Ca3NbAl12Zn7 (P2/m) by ML-r²SCAN -> cohesive energy (E_coh) 3.1 eV per atom
B2GeMnO6 (R-3) by ML-r2SCAN+U -> bulk modulus B 155 GPa
Li5Pd2 (C2/c) by ML-r²SCAN -> absorption cross section per unit volume of a small sphere in water from 700 to 1350 nm 5.0 μm²/μm³
Cu(111) on CaZrO3(001) (orthorhombic perovskite structure) by ML-r2SCAN+rVV10 -> vertical distance across the interface 1.9 angstrom
AgInMn2Se4 (I-42m) by ML-r2SCAN+rVV10 -> phonon contribution to the Helmholtz free energy (T = 200 K) -8 meV/atom
Ag5F15Fe2Pd3 (Pm-3m) by ML-r2SCAN+U -> phonon contribution to the Helmholtz free energy (T = 50 K) 37 meV/atom
MgPdBiO6 (Pnnm) by ML-r2SCAN+U -> second-order elastic constant C44 61 GPa
AgCuLiS4U (P1) by ML-r2SCAN+SOC -> r²SCAN bandgap including SOC 0.4 eV
Cl4MnTl2 (I4/mmm) by ML-r2SCAN+U+rVV10 -> mean-field ordering temperature 119 K
CrK2O6Zr2 (C2/m) by ML-r²SCAN -> energy separation to the next valence band of the same spin 1.29 eV
CoHfSi (I4/mmm) by ML-r²SCAN -> energy width ΔE of the hyperbolic window 0.00 eV
MgGa2GeO6 (C2/c), at 300 K by ML-r²SCAN -> heat-capacity-weighted mean anharmonic linewidth relative to frequency (%) 1.9
F5La5O3Se2 (P3m1) by ML-r²SCAN -> estimated smallest direct gap 3.0 eV
InSrZn2 (Amm2) by ML-r²SCAN -> estimated band gap including spin-orbit coupling 0.0 eV
Nb4Bi6Te2As6Pt9 (I213) by ML-r²SCAN -> DFT+SOC formation energy -0.4 eV per atom
Al5O3P3S3 (P31c) by ML-r2SCAN+SOC -> r²SCAN bandgap including SOC 1.4 eV
CdSe3Ta (Pnma) by ML-r2SCAN+rVV10 -> second-order elastic constant C11 74 GPa
F6PaSr (Fm-3m) by ML-HSE -> estimated smallest direct gap 3.3 eV
BCr4S3 (Cmmm) by ML-r²SCAN -> unscreened plasma energy (minimum over polarisation directions) 1.3 eV
DyYbIrH6 (F-43m) by ML-r²SCAN (remark: 4f levels left out) -> r2SCAN band gap without spin-orbit coupling 0.2 eV
Bi3Cu4Mn2O12 (P6mm) by ML-r²SCAN -> absorption cross section per unit volume of a small sphere in water from 400 to 700 nm 6.6 μm²/μm³
HfCu5Ge (P4/mmm) by ML-r²SCAN -> imaginary part of the dielectric function at 633 nm 17
Mo2O9PrSb (C2/c) by ML-r²SCAN -> energy separation to the next conduction band 0.0 eV
Ag7Be7Pd22Ti7 (Pmn21) by ML-r²SCAN -> absorption cross section per unit volume of a small sphere in water from 700 to 1350 nm 4.5 μm²/μm³
FTeY (P4/nmm) by ML-r²SCAN -> second-order elastic constant C13 45 GPa
AgMg2BiSe4 (Cm), Mg vacancy, in the growth that favours it most by ML-r2SCAN+rVV10 with HSE06 band edges (remark: further charges may be stable) -> E_form at the VBM (q = +2) 1.7 eV
Al8Ir2La (Pbam) by ML-r²SCAN -> absolute value of the spin polarization at EF 3 %
Si4Ti5 (P41212), (101) facet by ML-r²SCAN -> mean tensile surface stress (τ11 + τ22)/2 1.4 N/m
Ga2Te3 (Imm2) by ML-r2SCAN+rVV10 -> Debye temperature θD from the average phonon frequency 241 K
AuLa2Pt (P4/mmm) by ML-r²SCAN -> ε2^inter(0.5 eV) 27
MgCrAs2 (C2/c) by ML-r²SCAN -> saturation magnetic polarisation Js 0.41 T
4H-type SiC(10−10) with a Ni(001) overlayer by ML-r2SCAN+rVV10 (remark: this method failed a lab check) -> Young contact angle θY 72 deg